Crystal & Symmetry & System & Method & Remark & Result \\
\hline
amorphous Mo75Sr25 oxide & - & - & ML-r²SCAN+rVV10 & a learned potential made the glass & Young's modulus 41.2 GPa \\
CsNi2Si2 & C2/m & (001) surface & ML-r2SCAN & - & work function 1.41 eV \\
Pb0.5Ba0.5SnO3/LaSc0.25Al0.75O3, coherently strained to (001)-oriented LaAl0.75Sc0.25O3 & - & - & an ML model of a dielectric-dependent hybrid with spin–orbit coupling & this method failed a lab check & hole barrier from the first layer into the second 0.21 eV \\
Ti2TaO2N3 & Cmcm & - & ML-r2SCAN & - & electronic permittivity by r2SCAN 8.6 \\
Zn0.625Hg0.375Te/Mg0.625Cd0.375Te, coherently strained to (001)-oriented CdTe & - & - & ML-HSE06 with spin–orbit coupling & this method failed a lab check & hole barrier from the first layer into the second 0.73 eV \\
hübnerite (MnWO4) & - & at T = 300 K & ML-r²SCAN+U & - & isotopically pure lattice thermal conductivity 5.7 W/(m K) \\
orthorhombic Ra7ZnCo32O40 & #71 & (010) facet, from the bulk band edges & ML-HSE06 & - & ionization energy 4.37 eV \\
P4_2/mnm MgSb2O6(001) on Pnma YCuS2(001) & - & - & ML-r²SCAN+rVV10 & this method failed a lab check & work of separation 1.37 J/m² \\
interface between In3Mg and a-ZrO2 & - & - & ML-r2SCAN & a learned potential made the glass; this method failed a lab check & effective work function 3.68 eV \\
orthorhombic Hf3TaRh14W2 & #65 & - & ML-r²SCAN, quasi-harmonic to first order & - & mean linear thermal expansion at 300 K by r2SCAN 7.5 10⁻⁶/K \\
Pnma MoO3(100) on P-4m2 InGaSb2(112) [zincblende (110)] & - & - & ML-r²SCAN+rVV10 with HSE06 band edges & - & valence offset (film less substrate) -3.11 eV \\
monoclinic HgH2S & #12 & - & ML-r²SCAN+rVV10 & - & energy of formation -0.10 eV/atom \\
tetragonal Sr2Ti2O5 & #123 & (001) facet & an ML model of the study of adsorption in HSE06+D4 (starting from r²SCAN's structures) & - & adsorption energy of H by HSE06+D4 -0.73 eV \\
Ga on AlP(001) & - & - & ML-r2SCAN & - & interface energy 0.66 J/m² \\
Co84B10Zr6 glass & - & - & ML-r2SCAN & a learned potential made the glass & density 8.46 g/cm³ \\
amorphous La2O3-doped TeO2 (5.8 mol% La2O3) & - & - & ML-r²SCAN+rVV10 & a learned potential made the glass & Young's modulus 44.6 GPa \\
amorphous Sb18Si13As6Se63 & - & - & an ML model of a learned potential & - & density 4.22 g/cm³ \\
Sc2NbZn & F-43m & - & ML-r2SCAN & - & bulk modulus 90 GPa \\
LaSi on Ge(111) & - & - & ML-r2SCAN & - & interface energy -0.30 J/m² \\
orthorhombic Ti3CrCuSe7 & #29 & - & ML-r2SCAN & - & estimated band gap 0.00 eV \\
NaTaN2 & P2/m & - & ML-r2SCAN & - & mean lattice thermal conductivity with one isotope of each element at 300 K by the Boltzmann equation in r2SCAN 7.9 W/(m K) \\
Pm-3m Sc3InN(100) on P63mc ZnO(11-20) & - & - & ML-r²SCAN+rVV10 & this method failed a lab check & work of separation 3.01 J/m² \\
monoclinic Ta11WB6 & #8 & - & ML-PBEsol with spin–orbit coupling & - & phonon-limited resistivity at 300 K 28.3 μΩ cm \\
amorphous Si0.55Al0.45O1.59N0.12 & - & - & ML-HSE06 & a learned potential made the glass & estimated gap with tail states 5.01 eV \\